ML-r2SCAN meta-GGA gives TiTaC (#2) a K_0 of 207 GPa.